| formula | symmetry | case | theory | remark | result |
|---|---|---|---|---|---|
| InAs/Zn0.0625Cd0.9375Se on ZnSe0.8125Te0.1875(001) | - | - | ML-HSE06 with spin–orbit coupling | this method failed a lab check | valence-band offset (first layer minus the second layer) 0.91 eV |
| VSe2/1L PtTe2 junction | - | - | ML-r²SCAN+rVV10 with HSE06 band edges | this method failed a lab check | n-type Schottky barrier 0.83 eV |
| PtZn/Si(110) interface | - | - | ML-r2SCAN | - | interfacial energy per unit area (γ_int) 0.13 J/m2 |
| CoMg2Li2Rb4F12 | I-4m2 | - | ML-r²SCANh | - | formation enthalpy -3.22 eV atom⁻¹ |
| NiAcC2 | P41 | - | ML-r2SCAN | - | free-carrier plasma frequency 2.02 eV |
| YSr3Te4 (1 0 0) surface | Cmmm | - | ML-r²SCAN+rVV10 | - | surface formation energy 0.49 J/m2 |
| YCrSe3 | P21 | - | ML-r²SCAN+rVV10 | - | formation enthalpy -1.47 eV atom⁻¹ |
| MnNi3/AlN(0001) interface | - | - | ML-r2SCAN | - | interfacial energy per unit area (γ_int) 3.13 J/m2 |
| melt-quenched amorphous (HfO2)0.947(Sc2O3)0.053 | - | - | ML-r²SCAN+rVV10 | a learned potential made the glass | mass density 9.06 g/cc |
| NbRuPt | Cmcm | (100) surface | ML-r2SCAN | - | surface formation energy 2.30 J/m2 |
| Y3Ni2RhIn3 | P-62m | - | ML-r2SCAN | - | bulk modulus B 97 GPa |
| SmRb7Sb2P3 | P3m1 | - | ML-r²SCAN+rVV10 | - | formation enthalpy -0.69 eV atom⁻¹ |
| Ir2AgZn9 | P4/mmm | - | ML-r2SCAN | - | bulk modulus B 141 GPa |
| YNdTe3 | Pnma | - | ML-r2SCAN | - | effective mass (holes) 0.41 m₀ |
| Ti3Rh5/Si(001) interface, with O segregated at the interface | - | - | ML-r²SCAN with HSE06 band edges | this method failed a lab check | n-type Schottky barrier 0.59 eV |
| As2Se2O9 | Cc | (010) surface, from the bulk band edges | ML-r2SCAN | - | valence band maximum below the vacuum level 8.62 eV |
| Al3ZrKAs2S4 | I-4m2 | - | ML-r²SCAN+rVV10 | - | electron band mass 0.50 m₀ |
| ZnMoSc | P-62m | - | ML-LDA | - | estimated E_gap 0.00 eV |
| ZrB12/GaN(000-1) interface | - | - | ML-r²SCAN with HSE06 band edges | this method failed a lab check | n-type Schottky barrier -0.07 eV |
| β-Ga2O3/β-(AlxSc1−x)2O3 (x = 0.375), (010) orientation, at the in-plane lattice constant of β-Al0.75In0.25GaO3 | - | - | an ML model of a dielectric-dependent hybrid with spin–orbit coupling | this method failed a lab check | conduction-band offset (second layer minus the first layer) 1.70 eV |
| carbon (C) | P63/mmc | Ni at infinite dilution | ML-r²SCAN+rVV10 | - | impurity solution energy relative to its pure element 5.54 eV |
| Cu2Co3Li15K2Cl30 | Pmmm | - | ML-r²SCAN+U+rVV10 | - | effective mass (holes) 4.8 m₀ |
| Co2Ti8Lu3S20 | P4/mmm | Vac_{S} (q = 0) center, sulfur-rich environment | ML-r2SCAN | - | energy of formation 2.73 eV |
| PdOsZr2Sb2 | I-42d | - | ML-HSE06 | - | estimated E_gap 1.31 eV |